ML-r²SCAN+rVV10 gives amorphous tellurium tantalum oxide (Te0.53Ta0.47O2.235) (remark: a learned potential made the glass) a ρ of 6.44 g/cm3.
an ML model of a dielectric-dependent hybrid+SOC predicts that the NaTaxSb1−xO3 (x = 0.75)–KTaxSb1−xO3 (x = 0.75) heterointerface, strained to Sr0.5Pb0.5SnO3 (001) (remark: this method failed a lab check) has a band offset CBM(KTa0.75Sb0.25O3) − CBM(NaTa0.75Sb0.25O3) of -0.24 eV.
ML-HSEsol predicts that AlCrBi2SmO9 (P2_1) has an electronic part of the relative permittivity (ε_el) of 5.09.
ML-HSE06+SOC gives the In0.625Al0.1875Ga0.1875As–GaP heterointerface, strained to In0.25Al0.75As (001) (remark: this method failed a lab check) a band offset VBM(In0.625Al0.1875Ga0.1875As) − VBM(GaP) of 0.17 eV.
ML-r2SCAN gives a film of RhPb on AlGaN2(000-1) an interfacial energy of 2.07 J m⁻².
ML-HSE06+SOC gives the InxAl1−xAs (x = 0.25)–In0.375Al0.0625Ga0.5625P heterointerface, strained to GaAs (110) (remark: this method failed a lab check) a band offset CBM(In0.375Al0.0625Ga0.5625P) − CBM(In0.25Al0.75As) of 0.15 eV.
ML-r²SCAN with HSE06 band edges predicts that Ag vacancy in AgGaSe2 (I-42d) (remark: further charges may be stable) has a trap level E_t − E_v (0/-1) of 0.03 eV.
ML-r2SCAN predicts that YSb2 (Cmmm) has a formation enthalpy of -0.84 eV per atom.